crystal, functional, remark, low-frequency dielectric constant
melt-quenched amorphous silicon lanthanum hafnium titanium oxide (Si₀.₄₁La₀.₃₄Hf₀.₂₁Ti₀.₀₄O₁.₈₃), ML-DFT (r2SCAN), a learned potential made the glass, 14
"melt-quenched amorphous Ge-Te-S (29 at.% Te and 22 at.% S, balance Ge)", ML-DFT (r2SCAN), a learned potential made the glass, 26
"melt-quenched amorphous Sc-H (6 at.% H, balance Sc, mass density 2.243 g cm⁻³)", ML-DFT (r2SCAN), a learned potential made the glass, 15
"melt-quenched amorphous HfSiON (23.4 at.% Hf, 10.5 at.% Si, 62.8 at.% O and 3.3 at.% N)", ML-DFT (r2SCAN), a learned potential made the glass, 13